* LuFe₂CrO₆ (P1, no. 1): ML-r2SCAN+U maximum local magnetic moment 4.0 μ_B
* Fe₂Ge (Pnma, no. 62), neutral germanium vacancy, germanium chemical potential at its upper limit: ML-r2SCAN formation energy before relaxation 1.67 eV
* Ba₈Zn₃Te₃Se₄S₁₅ (Pm, no. 6): ML-r2SCAN E_form (SOC) -1.44 eV atom⁻¹
* La₂ScTaO₇ (Imma, no. 74): ML-r2SCAN intensity of the strongest IR band 1974 km/mol
* Sr8Zn3CuSb16Pd3Pt9 (Pna21): ML-r2SCAN wavelength of the dip in R(λ) 545 nm
* kesterite Cu₂ZnGeTe₄(001)/orthorhombic BaCu₂Se₂(001) junction: ML-r2SCAN+rVV10 shortest distance across the interface 2.38 Å
* cubic HfC(100)/rhombohedral Ga₂O₃(0001) junction: ML-r2SCAN+rVV10 shortest distance across the interface 2.08 Å
* HfZnAs (I4/m): ML-r2SCAN lowest Drude plasma frequency 2.81 eV